Machine-learning estimates, not calculations

monoclinic HfO2 [P21/c], Ca in place of one Hf atom beside Br at an O site; surrogate HSE06 (remark: shallow levels aren't counted); -1/-2 ionization level above the VBM: 5.52 eV
wurtzite AlN [P63mc], Cl_N-Ti_Al complex; ML-HSE06 (remark: shallow levels aren't counted); +2/+1 thermodynamic level (from VBM): 3.51 eV
sapphire (Al2O3), N occupying one O site adjacent to Fe at a site normally held by Al; ML-HSE06 (remark: shallow levels aren't counted); transition level above valence band (+3/+2): 0.92 eV
cubic BN, yttrium on the boron site beside substitutional hafnium on the boron sublattice; ML-HSE06 (remark: shallow levels aren't counted); +2/+1 thermodynamic level (from VBM): 0.17 eV
InGaZnO4 [P2/m], Mn-on-In substitution next to Fe at a site normally held by Ga, an ordered alloy; ML-HSE06 (remark: shallow levels aren't counted); 0/-1 level, VBM-referenced: 2.78 eV
diamond cubic Si [Fd-3m], chromium interstitial beside a silicon vacancy; ML-estimated HSE06 (remark: shallow levels aren't counted); (0/-1) level measured from the valence band maximum: 0.75 eV